Output of a DFT surrogate for real and hypothetical materials (not simulated directly):

cubic ZnS(110)/Si(100) stack; ML-r²SCAN+rVV10 with HSE06 band edges; E_v(ZnS) - E_v(Si) -1.6 eV
Ba dissolved in Co (hcp) at 800 K; ML-DFT-r2SCAN; GB segregation free energy -2.0 eV
Hf3NbAg8 (R3m), (11-26) surface; ML-DFT-r2SCAN; surface energy 1.4 J/m²
SnMnK3F7 (#156); ML-r²SCAN+U; formation energy per atom -2.8 eV/atom
W2CoSi6 (#38); ML-DFT-PBEsol; K_0 206 GPa
Mn (#229), dilute Sr dopant; ML-DFT-r2SCAN; solution enthalpy referenced to the pure solute element 3.5 eV
SrEuNi2H2I2O4 (C2/c), H migration by the vacancy mechanism, charge: 1, path: the easiest; ML-r²SCAN on a learned potential's paths; E_m 0.9 eV
Ra2LaTaO6 (P21/c), V on Ta's site; ML-DFT-HSE06 (remark: further charges may be stable); trap level E_t − E_v (+/0) 1.0 eV
P63/mmc V2AlC(0001) on Fdd2 TiP2S6(100); ML-r²SCAN+rVV10 (remark: this method failed a lab check); work of separation per unit area 3.3 J/m²
Al23V4 (#194); ML-DFT-r2SCAN (remark: without LO-TO splitting); maximum zone-center phonon frequency (no LO-TO splitting) 440 cm⁻¹
Mg0.375Zn0.625O/Al0.25Ga0.75N heterostructure on a (0001) Mg0.25Zn0.75O substrate; ML-HSE06 + SOC (remark: this method failed a lab check); E_v(Mg0.375Zn0.625O) - E_v(Al0.25Ga0.75N) -0.2 eV
Al11RuY (#12); ML-DFT-r2SCAN; formation energy per atom -0.3 eV/atom
Co2NiSrF8 (#10); ML-r²SCAN+U; predicted bandgap energy 3.9 eV
CoCr2O4(100)/LaAsTe(001) stack; ML-r²SCAN+rVV10 with HSE06 band edges; E_v(CoCr2O4) - E_v(LaAsTe) -2.0 eV
Ti2Pr2O7 (#227); ML-DFT-r2SCAN; m_e* 1.4 m_0
Ca0.5Pb0.5HfO3/SrZrO3 on SrTiO3(001); an ML model of a dielectric-dependent hybrid + SOC (remark: this method failed a lab check); E_c(SrZrO3) - E_c(Ca0.5Pb0.5HfO3) 0.0 eV